## Ag2CdSnTe3S [Cm]
ML-r²SCAN+rVV10 results
predicted least direct gap with spin-orbit coupling: 0.2 eV

## BiAuI3 [C2/m, No. 12]
ML-r²SCAN+rVV10 results
predicted least direct gap with spin-orbit coupling: 1.1 eV